ML estimates for real and hypothetical materials (not calculations)

1. Si₃₁.₄Sr₆O₅₀.₁N₁₂.₅ glass: ML-r²SCAN (remark: a learned potential made the glass) formation energy per atom -2.6 eV/atom